Rough figures, taken from calculations and perturbed at random.

We consider Cmcm TiSi2(021) on Fd-3m La2Zr2O7(110) (remark: this method failed a lab check: a barrier's change between two metals on one substrate), for which the approximate r2SCAN+rVV10 with HSE06 band edges n-type Schottky barrier is about 1.3 eV.
We report the approximate r2SCAN+rVV10 with HSE06 band edges n-type Schottky barrier for a face-centered cubic Au(100)/orthorhombic CoAsS(010) Schottky contact (remark: this method failed a lab check: a barrier's change between two metals on one substrate) as about 1.06 eV.
The entry for a hexagonal WN(10-12)/cubic SrTiO3(100) Schottky contact (remark: this method failed a lab check: a barrier's change between two metals on one substrate) records the approximate r2SCAN+rVV10 with HSE06 band edges n-type Schottky barrier as about 0.43 eV.
Here the n-type Schottky barrier for a NaCl-type TbAs(100)/orthorhombic Ba2In2O5(100) Schottky contact (remark: this method failed a lab check: a barrier's change between two metals on one substrate; 4f levels left out) is given by approximate r2SCAN+rVV10 with HSE06 band edges as 1.37 eV.
This section concerns the Ga(010)–AlF3(10−10) interface, whose n-type Schottky barrier in approximate r2SCAN+rVV10 with HSE06 band edges is 2.2 eV.
The approximate r2SCAN+rVV10 with HSE06 band edges result for the n-type Schottky barrier of single-layer MoSSe (Se side down) on a Nb2CS2 electrode (remark: this method failed a lab check: a barrier's change between two contacts, against spectra) is 1.9 eV.
Turning to LaS on a SiGe(001) substrate (remark: this method failed its lab check), the approximate r2SCAN with HSE06 band edges n-type Schottky barrier amounts to 0.55 eV.
Checked the approximate r2SCAN+rVV10 with HSE06 band edges n-type Schottky barrier for a monoclinic NbAs2(001)/orthorhombic HfGeTe4(010) Schottky contact (remark: this method failed a lab check: a barrier's change between two metals on one substrate) and got 0.64 eV.
In the case of Nb5Si3 on Si(111), with segregated Ca (remark: this method failed its lab check), the n-type Schottky barrier from approximate r2SCAN with HSE06 band edges is about 0.4 eV.
The entry for NbNi3 on CdTe(110) (remark: this method failed its lab check) records the approximate r2SCAN with HSE06 band edges n-type Schottky barrier as about 0.3 eV.
Method: approximate r2SCAN with HSE06 band edges; property: n-type Schottky barrier; structure: CaAu5 on a 4H-SiC(000-1) substrate (remark: this method failed its lab check); value: 1.0 eV.
